Surrogate-model predictions for materials that may not exist

When amorphous Se33As25Hf42 is calculated with ML-r²SCAN (remark: a learned potential made the glass), the static dielectric constant is 18.7.